Estimated by a model fitted to DFT

formula & theory & remark & interfacial work of separation [J/m^2] \\
\hline
CaAg(010) (Cmcm)/RbTmO$_{2}$(10$\bar{1}$4) (R$\bar{3}$m) & ML-r2SCAN+rVV10 & this method failed a lab check: work of separation & 0.9 \\
Co$_{2}$FeAl(110) (Fm$\bar{3}$m)/germanium dioxide (110) (P4$_{2}$/mnm) & ML-r2SCAN+rVV10 & this method failed a lab check: work of separation & 1.6 \\
Co$_{2}$FeAl(110) (Fm$\bar{3}$m)/nickel monoaluminide (110) (Pm$\bar{3}$m) & ML-r2SCAN+rVV10 & - & 4.6 \\
F-43m InSb(110) on R-3m SrNiF6(10-10) & ML-r2SCAN+rVV10 & - & 1.4 \\
LiPd(10$\bar{1}$1) (P$\bar{6}$m2)/ScAlCO(01$\bar{1}$2) (R$\bar{3}$m) & ML-r2SCAN+rVV10 & this method failed a lab check: work of separation & 1.5 \\
vanadium phosphide (10$\bar{1}$0) (P6$_{3}$/mmc)/InGaP$_{2}$(100) (P$\bar{4}$m2) [zincblende (110)] & ML-r2SCAN+rVV10 & this method failed a lab check: work of separation & 1.1 \\
FeNi$_{3}$(110) (Pm$\bar{3}$m)/cadmium selenide (110) (F$\bar{4}$3m) & ML-r2SCAN+rVV10 & this method failed a lab check: work of separation & 1.8 \\
CuBSe$_{2}$(101) (I$\bar{4}$2d)/lanthanum aluminate (110) (Pm$\bar{3}$m) & ML-r2SCAN+rVV10 & - & 1 \\